Estimates, from a fitted model

# ML-estimated linear thermal expansion coefficient [ppm/K]; ML-estimated highest optical mode frequency [cm-1]; ML-estimated T_m [K]; ML-estimated bulk modulus [GPa]; ML-estimated formation energy [eV/atom]
TaGaAl: 9.9, 379, 1700, 147, -0.29
Dy3Ni6Sn2: 13.1, 243, 1500, 110, -0.57
Fe4Ge3: 14.9, 314, 1200, 131, -0.12
Yb3IO7: 10.7, 759, 1900, 116, -2.8
Co0.6Cu0.4O: 8.3, 647, 1600, 158, -1.1
Na0.99Fe0.47Ni0.53O2: 11.1, 597, 1400, 115, -1.6
Sc0.84Sm0.16BO3: 4.6, 1345, 1800, 161, -3.4
Mg0.51Cd0.49O: 12.4, 460, 2100, 147, -2.2
Pd0.96Ni0.04: 12.4, 226, 1700, 194, -0.01
Li0.2Mg0.8: 30.9, 294, 790, 31.4, -0.04
SrHo2NiO5: 11.2, 766, 2300, 143, -3.1
ZnCd2CoRe2S11: 9.9, 467, 1200, 51, -0.51
Ba2MnO4: 13.2, 636, 1800, 89, -2.7
K3Ta2Mn4: 22.6, 304, 1000, 26.4, 0.14
Tm0.96Zr0.04Cd: 14.8, 134, 1400, 65, -0.37
Y4Si3: 10.9, 330, 1900, 79, -0.8